Approximate values: calculated results with some random noise added.

Approximate r²SCAN+rVV10 predicts the interfacial cleavage energy for CuPd(110) bonded to LaAlO3(10−10) (remark: this method failed a lab check: a work of adhesion's change between two substrates) to be 1.46 J m⁻².
Method: approximate r²SCAN+rVV10; property: work of separation (WoS); structure: the Dy(10-10)/trigonal La2O3(01-11) interface (remark: this method failed a lab check: work of separation); value: 1.45 J m⁻².
Note on Au(001) bonded to NiSi(210): interfacial cleavage energy with approximate r²SCAN+rVV10 is 2.4 J m⁻².
Entry for the HfO2(010) [Pbca]/SrO(100) interface: approximate r²SCAN+rVV10 work of separation (WoS) = about 1.46 J m⁻².
For Ir(001) bonded to ReO3(110), the interfacial cleavage energy at the approximate r²SCAN+rVV10 level of theory is 1.98 J m⁻².
Approximate r²SCAN+rVV10 | the YZn(111)/TiSi2(010) [Fddd] interface | work of separation (WoS) | 2.9 J m⁻²
System: the PaAs2(001)/Re(10-10) interface; functional: approximate r²SCAN+rVV10; work of separation (WoS): about 3.2 J m⁻².
With the approximate r²SCAN+rVV10 functional, the work of separation (WoS) for the Si(111)/ScAl3N4(010) [wurtzite (11-20)] interface works out to 2.48 J m⁻².
Approximate r²SCAN+rVV10 work of separation (WoS) for the Cr3C(010)/PdCoO2(01-12) interface: 3.7 J m⁻².
Turning to P42/mnm MgF2(100) on C2/m Al2O3(100), the approximate r²SCAN+rVV10 work of separation (WoS) amounts to about 0.72 J m⁻².
Question: For the Cu2ZnGeSe4(001)/SrN2O6(100) interface, what is the work of separation (WoS) in approximate r²SCAN+rVV10? Answer: about 0.0 J m⁻².
Next is the triclinic HfZrO4(101) [baddeleyite (-101)]/GeS2(001) interface, where approximate r²SCAN+rVV10 puts the work of separation (WoS) at 0.01 J m⁻².
For the work of separation (WoS) for the TaAs2(100)/LaLuO3(111) interface (remark: this method failed a lab check: work of separation), the approximate r²SCAN+rVV10 value is 1.64 J m⁻².
With approximate r²SCAN+rVV10, the work of separation (WoS) for the Ti3Al(20-21)/cubic CdS(110) interface (remark: this method failed a lab check: work of separation) is 2.32 J m⁻².
